Estimates for ideal, clean interfaces

| compound | method | remark | work of separation W_sep [J/m²] |
|---|---|---|---|
| cubic NiMnSb (111)/tetragonal TiH₂ (101) | estimated r²SCAN+rVV10 | - | 2.3 |
| cubic LaPb₃ (110)/orthorhombic Sr₂Ta₂O₇ (010) | estimated r²SCAN+rVV10 | this method failed a lab check: work of separation | 0.9 |